Estimates, from a fitted model

# ML-estimated melting point [K]; ML-estimated thermal conductivity [W/(m K)]
B3C | 2637, 97
ReNBr4 | 474, 1.37
LaMn3 | 1314, 3.40
ZnCu2Ge2S7 (space group P-42_1m) | 1047, 1.85
Pr2Cu2O5 | 1815, 2.91
MgAlPd3 | 1513, 58
KCuBr3 | 674, 0.72
SiZn2 | 991, 8.5
Cs0.5K4.5Te3 | 1056, 0.80
Sr3Ca2Si2N6 | 1751, 2.35
LaMg2Co9 | 1379, 14.2
Rb3Mn2N3O11 | 724, 1.33
Cs3TbI6 | 992, 0.430
CaAl2(GeO4)2 (space group C2/c) | 1794, 3.07
lanthanum monoxide | 2674, 42.8
Ta5Ge3 | 2445, 9.7
TlAlS2 | 1148, 1.05
Al5Bi3O12 | 1682, 5.4
Rb2Lu | 578, 15.9
SrSm6O10 | 2451, 1.74
Al1.995Hf0.005O3 | 2297, 30.9
BaNa2Mg(NbO4)2 (space group P-3m1) | 1556, 1.76
C6Br6 | 574, 2.70
YbNi (space group Pm-3m) | 1223, 25.9